Q: What does ML-r2SCAN give for SiO2/HfO2 (amorphous, oxide dipole layer with P/B = 75/25) (remark: a learned potential made the glass; this method failed a lab check; the HfO2 is largely crystalline)?
A: The change in threshold voltage is -0.428 V.

Q: What does ML-r2SCAN give for amorphous SiO2/HfO2 with an oxide layer of 75% Ta and 25% Y (remark: a learned potential made the glass; this method failed a lab check; the HfO2 is largely crystalline)?
A: The change in threshold voltage is -0.167 V.

Task: estimate the ML-r2SCAN result for SiO2/HfO2 (amorphous, oxide dipole layer with Rb/Ce = 75/25) (remark: a learned potential made the glass; this method failed a lab check; the HfO2 is largely crystalline).
Answer: change in threshold voltage -1.559 V

Task: estimate the ML-r2SCAN result for SiO2/HfO2 (amorphous, oxide dipole layer with C/Sc = 50/50) (remark: a learned potential made the glass; this method failed a lab check; the HfO2 is largely crystalline).
Answer: change in threshold voltage -0.308 V

Task: estimate the ML-r2SCAN result for SiO2/HfO2 (amorphous, oxide dipole layer with C/Ag = 75/25) (remark: a learned potential made the glass; this method failed a lab check; the HfO2 is largely crystalline).
Answer: change in threshold voltage -0.987 V

Task: estimate the ML-r2SCAN result for SiO2/HfO2 (amorphous, oxide dipole layer with Mo/Ca = 50/50) (remark: a learned potential made the glass; this method failed a lab check; the HfO2 is largely crystalline).
Answer: change in threshold voltage -0.521 V

Q: What does ML-r2SCAN give for SiO2/HfO2 (amorphous, oxide dipole layer with Gd/Pb = 75/25) (remark: a learned potential made the glass; this method failed a lab check; the HfO2 is largely crystalline)?
A: The change in threshold voltage is -0.594 V.

Task: estimate the ML-r2SCAN result for SiO2/HfO2 (amorphous, oxide dipole layer with Te/W = 75/25) (remark: a learned potential made the glass; this method failed a lab check; the HfO2 is largely crystalline).
Answer: change in threshold voltage -0.840 V

Q: What does ML-r2SCAN give for SiO2/HfO2 (amorphous, oxide dipole layer with Sc/Lu = 75/25) (remark: a learned potential made the glass; this method failed a lab check; the HfO2 is largely crystalline)?
A: The change in threshold voltage is -0.145 V.

Q: What does ML-r2SCAN give for SiO2/HfO2 (amorphous, oxide dipole layer with Ca/Ta = 75/25) (remark: a learned potential made the glass; this method failed a lab check; the HfO2 is largely crystalline)?
A: The change in threshold voltage is -0.703 V.

Task: estimate the ML-r2SCAN result for SiO2/HfO2 (amorphous, oxide dipole layer with Tb/Be = 75/25) (remark: a learned potential made the glass; this method failed a lab check; the HfO2 is largely crystalline).
Answer: change in threshold voltage -0.330 V

Task: estimate the ML-r2SCAN result for SiO2/HfO2 (amorphous, oxide dipole layer with Ho/Bi = 75/25) (remark: a learned potential made the glass; this method failed a lab check; the HfO2 is largely crystalline).
Answer: change in threshold voltage -0.487 V

Q: What does ML-r2SCAN give for amorphous SiO2/HfO2 with an oxide layer of 50% Ca and 50% In, at 3.6×10¹⁴ cations/cm² (remark: a learned potential made the glass; this method failed a lab check; the HfO2 is largely crystalline)?
A: The change in threshold voltage is -0.582 V.

Task: estimate the ML-r2SCAN result for amorphous SiO2/HfO2 with an oxide layer of 75% Pr and 25% Lu (remark: a learned potential made the glass; this method failed a lab check; the HfO2 is largely crystalline).
Answer: change in threshold voltage -0.523 V

Task: estimate the ML-r2SCAN result for amorphous SiO2/HfO2 with an oxide layer of 75% Nd and 25% Ti (remark: a learned potential made the glass; this method failed a lab check; the HfO2 is largely crystalline).
Answer: change in threshold voltage -0.431 V

Task: estimate the ML-r2SCAN result for amorphous SiO2/HfO2 with an oxide layer of 50% Gd and 50% Tm (remark: a learned potential made the glass; this method failed a lab check; the HfO2 is largely crystalline).
Answer: change in threshold voltage -0.345 V